Estimated by a model fitted to DFT

Formula  Theory  Remark  Result
tetragonal Fe2B(211)/tetragonal Ta2B(211)  ML-r²SCAN+rVV10  -  work of separation (WoS) 4.89 J m-2
C2/m Pt3Si(10-1) on Fm-3m Xe(111)  ML-r²SCAN+rVV10  this method failed a lab check: work of separation  work of separation (WoS) 0.28 J m-2
Pm-3m Ti3InN(111) on P6/mmm TaB2(0001)  ML-r²SCAN+rVV10  -  work of separation (WoS) 5.76 J m-2
P6/mmm ThNi2(10-10) on P21/m ZrTe3(001)  ML-r²SCAN+rVV10  -  work of separation (WoS) 2.25 J m-2
hexagonal NbB2(0001)/tetragonal Mn2Au(110)  ML-r²SCAN+rVV10  -  work of separation (WoS) 3.81 J m-2
cubic Mo(110)/orthorhombic PtO2(010)  ML-r²SCAN+rVV10  this method failed a lab check: work of separation  work of separation (WoS) 4.9 J m-2
tetragonal SnO2(100)/cubic Rb2O(111)  ML-r²SCAN+rVV10  -  work of separation (WoS) 0.77 J m-2
cubic Ta(110)/tetragonal Pb2ZrTiO6(100) [perovskite (110)]  ML-r²SCAN+rVV10  this method failed a lab check: work of separation  work of separation (WoS) 2.91 J m-2
cubic SmRh(110)/cubic NiMnSb(110)  ML-r²SCAN+rVV10  -  work of separation (WoS) 2.63 J m-2
tetragonal SrZnF4(001)/rhombohedral CaCN2(01-12)  ML-r²SCAN+rVV10  -  work of separation (WoS) 0.82 J m-2
tetragonal ZrSiSe(001)/hexagonal GaS(0001)  ML-r²SCAN+rVV10  this method failed a lab check: work of separation  work of separation (WoS) 0.22 J m-2
Fm-3m LiBr(100) on Pnma LaRhO3(100)  ML-r²SCAN+rVV10  -  work of separation (WoS) 0.81 J m-2
CuZn(110)/BaO(110)  ML-r²SCAN+rVV10  this method failed a lab check: a work of adhesion's change between two substrates  interfacial cleavage energy 1.43 J m-2
hexagonal WC(10-11)/orthorhombic YSi(001)  ML-r²SCAN+rVV10  -  work of separation (WoS) 2.89 J m-2
orthorhombic Cu3Ge(100)/tetragonal Ta2Se(001)  ML-r²SCAN+rVV10  -  work of separation (WoS) 0.69 J m-2
Fm-3m Ag(110) on Im-3m Na(110)  ML-r²SCAN+rVV10  -  work of separation (WoS) 1.24 J m-2
cubic Ca(110)/cubic ScSe(100)  ML-r²SCAN+rVV10  -  work of separation (WoS) 0.93 J m-2
orthorhombic TaNi3(010)/cubic Na(110)  ML-r²SCAN+rVV10  -  work of separation (WoS) 1.68 J m-2
rhombohedral SrUO4(01-12)/trigonal CaIr2P2(0001)  ML-r²SCAN+rVV10  -  work of separation (WoS) 1.19 J m-2
Pm-3n V3Sn(111) on R-3m RbTmS2(0001)  ML-r²SCAN+rVV10  this method failed a lab check: work of separation  work of separation (WoS) 0.41 J m-2
orthorhombic Ag2BaSnSe4(001)/rhombohedral RbTmO2(10-14)  ML-r²SCAN+rVV10  -  work of separation (WoS) 0.54 J m-2
hexagonal Hf(0001)/cubic LaBi(100)  ML-r²SCAN+rVV10  -  work of separation (WoS) 1.97 J m-2
monoclinic TaTe2(20-1)/cubic ZrIr3(111)  ML-r²SCAN+rVV10  -  work of separation (WoS) 1.74 J m-2
orthorhombic YCuS2(001)/rhombohedral Sr2NBr(0001)  ML-r²SCAN+rVV10  -  work of separation (WoS) 0.92 J m-2